Surrogate-model predictions

{"compound": "argutite (GeO2)", "system": "As_Ge-Cu_Ge", "method": "ML-estimated HSE06", "Eb (positive if bound) for neutral pair from neutral constituents [eV]": 3.65}
{"compound": "h-BN", "space_group": "P63/mmc", "system": "Ca_B-P_N", "method": "ML-estimated HSE06", "Eb (positive if bound) for Ca_B[0] + P_N[0] -> (Ca_B-P_N)[0] [eV]": 1.46}
{"compound": "ZrO2", "space_group": "P42/nmc", "system": "Au migration by the interstitial mechanism, tetragonal, charge -1", "method": "ML-HSE06", "migration barrier [eV]": 1.35}
{"compound": "C-type O3Y2", "system": "Ca_Y-In_Y", "method": "estimated HSE06", "remark": "shallow levels aren't counted", "trap level Et − Ev (−3/−2) [eV]": 5.53}
{"compound": "Si", "space_group": "Fd-3m", "system": "Zr migration by the interstitial mechanism, diamond-cubic, charge 0", "method": "surrogate HSE06", "migration barrier [eV]": 2.22}
{"compound": "3C-CSi", "system": "Be_C-Cl_C", "method": "ML-HSE06", "remark": "shallow levels aren't counted", "trap depth Ec − Et (0/+1) [eV]": 0.14}
{"compound": "beta-Ga2O3", "system": "C_O-P_O", "method": "ML-predicted HSE06", "Eb (positive if bound) for C_O[0] + P_O[+1] -> (C_O-P_O)[+1] [eV]": 2.09}
{"compound": "monoclinic HfO2", "space_group": "P21/c", "system": "F on O's site next to interstitial Cu", "method": "estimated HSE06", "Eb (positive if bound) for Fermi level at the host's own trapped hole's level [eV]": -0.9}
{"compound": "beta-Si3N4", "space_group": "P63/m", "system": "Al on Si's site next to Ta on Si's site", "method": "ML-predicted HSE06", "Eb (positive if bound) for Al_Si[−1] + Ta_Si[+1] -> (Al_Si-Ta_Si)[0] [eV]": 0.64}
{"compound": "α-quartz O2Si", "system": "S_O-Y_Si", "method": "ML-predicted HSE06", "Eb (positive if bound) for S_O[+2] + Y_Si[+2] -> (S_O-Y_Si)[+4] [eV]": 4.36}
{"compound": "zinc blende GaP", "system": "P_Ga-Ni_i", "method": "ML-estimated HSE06", "Eb (positive if bound) for P_Ga[−2] + Ni_i[0] -> (P_Ga-Ni_i)[−2] [eV]": 0.98}
{"compound": "zinc-blende GaAs", "space_group": "F-43m", "system": "Zr on Ga's site next to a vacancy of Ga", "method": "ML-estimated HSE06", "remark": "shallow levels aren't counted", "trap level Et − Ev (−2/−1) [eV]": 0.45}
{"compound": "zinc blende GeSi", "space_group": "F-43m", "system": "Sb-for-Si substitution complexed with a vanadium-for-Ge substitution, ordered alloy phase", "method": "ML-estimated HSE06", "Eb (positive if bound) for neutral pair from neutral constituents [eV]": 1.91}
{"compound": "sapphire (Al2O3)", "system": "As_O-F_O", "method": "ML-predicted HSE06", "Eb (positive if bound) for As_O[+3] + F_O[+1] -> (As_O-F_O)[+4] [eV]": -0.67}
{"compound": "TiO2", "space_group": "P42/mnm", "system": "Be migration by the vacancy mechanism, rutile, on Ti's site, paired with a vacancy of Ti, charge -6", "method": "surrogate HSE06", "migration barrier [eV]": 1.48}
{"compound": "wurtzite GaN", "space_group": "P63mc", "system": "Ag_Ga-N_i", "method": "surrogate HSE06", "remark": "shallow levels aren't counted", "trap level Et − Ev (0/+1) [eV]": 1.18}